Machine-learned estimates follow: all values approximate what the named method would give, and none is a calculation or measurement. Some random noise has been added.

For the dopant segregation energy (best interface site relative to the semiconductor interior, negative if the interface is preferred) of the S_Ge substitutional defect at the buried interface of a-Ga2O3-covered Ge (100) (remark: an idealized interface; a learned potential made the glass), surrogate r2SCAN yields -1.5 eV.
In this work, the pairing energy (isolated defects minus complex) for neutral defects for the Pd_Si-B_Si associate in β-N4Si3 (P6_3/m, No. 176) at the surrogate HSE06 level is 1.86 eV.
Entry for the Hf5Ge3 (Mn5Si3 type)/Si (110) interface with the Al_i defect (remark: an idealized interface): surrogate r2SCAN solute segregation energy (energy with the dopant at its preferred interface site less that with it in the semiconductor) = -3.05 eV.
For a system consisting of an interstitial W atom adjacent to an interstitial Mn atom (W_i–Mn_i) in zinc-blende Si0.5Ge0.5 (chemically ordered alloy), the surrogate HSE06 Eb (neutral pair from neutral constituents, energy released on pairing) is 0.85 eV.
As for Ag on B's site next to interstitial Sc in cubic BAs (F-43m), the association energy (energy released on pairing) for neutral pair from neutral constituents with surrogate HSE06 comes out at about 2.8 eV.
Using surrogate r²SCAN+rVV10, we find that the interfacial work of separation for the Sn (100)/Li3PO4 (110) boundary decorated with 1.3e15 atoms/cm² of Mn (remark: this method failed a lab check: a work of adhesion's change between two substrates) is 0.5 J/m2.
With surrogate r2SCAN, the work of separation after relaxation for a film of Cu3Au (111) on CaF2 (111) with 11.2 atoms/nm² of B at the interface (remark: not checked against measurements) is 0.4 J/m2.
In surrogate r2SCAN, the interfacial work of separation (both surfaces relaxed, impurity retained by the one that binds it more strongly) associated with Cr (110) deposited over 4.0 atoms/nm² of B on MgO (110) (remark: not checked against measurements) is 2.4 J/m2.
At the surrogate r2SCAN level, the segregation energy (minimum dopant energy over interface sites minus its energy within the semiconductor) for the Cr3Si/SiGe (100) interface with B occupying one Si site (remark: an idealized interface) is about -1.19 eV.
Note on a defect pair of a missing O atom and a Sc substitutional on Si in sinoite (disilicon dinitride oxide): E_b for neutral defects (positive if bound) with surrogate HSE06 is about 3.0 eV.
Q: What is the surrogate HSE06 E_bind for neutral defects (energy cost of separating the pair) for the (C(i) + Te(O)) complex in C-type Y2O3? A: 1.33 eV.
For selenium at the germanium position neighboring interstitial scandium in zinc-blende Si0.5Ge0.5 (F-43m, ordered mixed crystal), surrogate HSE06 gives the binding energy (positive if they attract) (between neutral defects) as 0.9 eV.
When a monovacancy with one Sb and one Sn substituted in its first shell in Si is treated with surrogate HSE06, the total binding energy (energy released on assembling the neutral cluster from isolated neutral defects) is about 2.38 eV.
Within the surrogate HSE06 approximation, the pairing energy for neutral pair from neutral constituents (positive = bound) for interstitial B next to interstitial Mn in HfSiO4 (I41/amd) takes the value 1.9 eV.
Our surrogate HSE06 estimate of the pair binding energy (positive = bound) for neutral pair from neutral constituents for Ru on Ce's site next to interstitial Fe in ceria (CeO2) is 3.3 eV.
As for the antimony–beryllium complex (Sb$_{\mathrm{Ge}}$–Be$_{\mathrm{Ge}}$) in quartz-type GeO$_{2}$, the pair binding energy for neutral defects (isolated defects minus complex) with surrogate HSE06 comes out at 5.12 eV.
